Estimated by a model fitted to DFT

compound & symmetry & system & theory & result \\
\hline
HfZrO4 & Pc & Li interstitial beside Sr on the Hf site, an ordered alloy & ML-predicted HSE06 & equilibrium binding energy at mid-gap 0.48 eV \\
crystalline InGaZnO4, with Ga and Zn ordered in rows & - & strontium atom occupying a gallium site beside lithium substituting for zinc & estimated HSE06 & binding energy in the neutral charge state 0.67 eV \\
wurtzite GaN & - & Fe_Ga-Na_Ga pair & ML-predicted HSE06 & binding energy of the neutral pair 0.4 eV \\
monoclinic HfO2 & - & Ba on Hf's site next to interstitial Na & surrogate HSE06 & binding energy (positive if they attract) (Fermi level at the host's own trapped hole's level) -0.24 eV \\
cubic GaAs & - & complex of a Cu atom occupying a Ga site and a Fe atom at an interstitial site & ML-predicted HSE06 & binding energy of the neutral pair 1.38 eV \\
4H-SiC & P63mc & single Ti atom replacing Si directly beside Nb at a site normally held by C & ML-predicted HSE06 & binding energy evaluated at mid-gap 0.69 eV \\
silicon & - & complex of gold replacing a silicon atom and palladium at a silicon site & ML-predicted HSE06 & charge-conserving binding energy for Au_Si(0) + Pd_Si(+1) → Au_Si–Pd_Si(+1) 1.48 eV \\
β-Ga2O3 & C2/m & tin in place of one gallium atom beside substitutional nitrogen on the oxygen sublattice & ML-estimated HSE06 & binding energy of the pair in charge state +2 -0.52 eV \\
β-Si3N4 & - & Zr_Si-Be_i pair & ML-HSE06 & binding energy (positive if they attract) (Zr_Si(-2) + Be_i(0) → Zr_Si–Be_i(-2)) 1.25 eV \\
wurtzite AlN & P63mc & Mn-on-Al substitution immediately neighbouring Ti substituting for Al & ML-predicted HSE06 & pair binding energy at total charge +2 -0.42 eV \\
monoclinic ZrO2 & - & F on O's site next to W on Zr's site & ML-predicted HSE06 & binding energy, neutral complex from neutral partners 0.59 eV \\
hexagonal La2O3 & P-3m1 & nearest-neighbor pair of N on the O site and Cd replacing a La atom & ML-estimated HSE06 & binding energy (attraction positive) for Cd_La(+1) + N_O(+5) → Cd_La–N_O(+6) 2.09 eV \\